crystal & functional & remark & electron barrier [eV] \\
\hline
SnS monolayer in contact with AuAl$_{2}$ (111) & ML-r²SCAN+rVV10 with HSE06 band edges & this method failed a lab check & 0.85 \\
TiS$_{3}$ monolayer in contact with Ca$_{2}$N & ML-r²SCAN+rVV10 with HSE06 band edges & this method failed a lab check & 0.13 \\